Machine-learning estimates, not calculations

1. LiYF₄(101)/Rh(111) interface: ML-predicted r²SCAN+rVV10 (remark: this method failed a lab check: a work of adhesion's change between two substrates) work of separation 0.6 J/m²
2. α-W(110) covered by hexagonal MoC(101̄1): ML-predicted r²SCAN+rVV10 work of separation 4.9 J/m²
3. LaGaO₃(010)/Ag(001) interface: ML-predicted r²SCAN+rVV10 (remark: this method failed a lab check: a work of adhesion's change between two substrates) work of separation 1.5 J/m²
4. hexagonal Mo₂GaC(0001) covered by tetragonal CoPt(100): ML-predicted r²SCAN+rVV10 work of separation 5.3 J/m²
5. SrO-terminated SrTiO₃(001)/Sr(111) interface: ML-predicted r²SCAN+rVV10 (remark: this method failed a lab check: a work of adhesion's change between two substrates) work of separation 0.7 J/m²
6. rhombohedral CdCl₂(0001) covered by MAX-phase V₂GaC(0001): ML-predicted r²SCAN+rVV10 (remark: this method failed a lab check: work of separation) work of separation 1.5 J/m²
7. monoclinic Pd₇Se₂(100) covered by cubic TaIr₃(111): ML-predicted r²SCAN+rVV10 work of separation 3.7 J/m²
8. cubic AlP(110) covered by anti-ThCr2Si2-type Gd₂BiO₂(103): ML-predicted r²SCAN+rVV10 (remark: this method failed a lab check: work of separation) work of separation 1.1 J/m²
9. Pm-3m VRh3(100) on I41/amd WB(112): ML-predicted r²SCAN+rVV10 work of separation 5 J/m²
10. orthorhombic YSi(010) covered by cubic TiW(111) [bcc (111)]: ML-predicted r²SCAN+rVV10 work of separation 3.3 J/m²
11. cubic Fe(110) covered by WC-type ZrTe(112̄0): ML-predicted r²SCAN+rVV10 work of separation 2.5 J/m²
12. cubic La(100) covered by α-Ti₃SiC₂(0001): ML-predicted r²SCAN+rVV10 work of separation 3.2 J/m²